Surrogate-model predictions

At the estimated HSE06 level, Lu on Ga's site next to S on N's site in wurtzite GaN shows a pair binding energy for a Fermi level at the conduction band's bottom of -0.16 eV. According to ML-estimated HSE06, Mg substituting for Zr paired with one Cl atom in an interstitial position at nearest-neighbour distance in monoclinic ZrO2 [P21/c] has a charge-neutral pair binding energy of 2.29 eV. At the ML-estimated HSE06 level, the In_Hf-O_i complex in m-HfO2 shows a E_B (neutral) of 0.9 eV. At the surrogate HSE06 level, the 1NN complex of the Sr-on-Ti substitution with one Mn atom in place of a host Ti atom in anatase TiO2 shows a binding energy in the neutral charge state of 0.35 eV. According to ML-HSE06, a complex of one Co atom in an interstitial position and Ba at a site normally held by Ga at nearest-neighbour separation in InGaZnO4 [P2/m] (an ordered alloy) has a binding energy (positive if they attract) (Ba_Ga(0) + Co_i(+2) → Ba_Ga–Co_i(+2)) of 0.7 eV. According to ML-predicted HSE06, Cl on O's site next to Nb on Sn's site in rutile SnO2 has a binding energy (attraction positive) for Cl_O(+1) + Nb_Sn(+1) → Cl_O–Nb_Sn(+2) of -0.37 eV. According to surrogate HSE06, Al on the Cu site paired with substitutional Na on the Cu sublattice in cuprite (Cu2O) has a binding energy, neutral complex from neutral partners of 0.09 eV. According to estimated HSE06, a Ti_In substitution beside Al on the In site in ZB InP has a Fermi-level-dependent binding energy at mid-gap of -0.05 eV. According to ML-predicted HSE06, a Co atom at an interstitial site paired with a Cr interstitial in alpha-Al2O3 [R-3c] has a binding energy (positive if they attract) (Co_i(+2) + Cr_i(+3) → Co_i–Cr_i(+5)) of -1.63 eV. At the estimated HSE06 level, one Fe atom in an interstitial position and the F interstitial side by side in α-quartz SiO2 shows a binding energy when E_F lies at the conduction band's bottom of 0.34 eV. According to ML-estimated HSE06, the Au_C-V_Si pair in 4H-SiC has a neutral complex dissociation energy of 4.58 eV. At the ML-HSE06 level, the F_O-Fe_Zn complex in wurtzite ZnO shows a binding energy (positive if they attract) (between neutral defects) of 0.08 eV.